compound & symmetry & system & theory & result \\
\hline
CdIn₂SnO₆ & R3 & neutral oxygen vacancy, under oxygen-rich conditions & ML-r²SCAN & formation energy 4.0 eV \\
Ca(ClO2)2 & Ccce & - & ML-r2SCAN+rVV10 & mean electron effective mass 0.9 m_e \\